# ML estimates for real and hypothetical materials

ML-r2SCAN meta-GGA gives CeFe5Al7 (space group Fmmm) a ħω_p of 2.84 eV.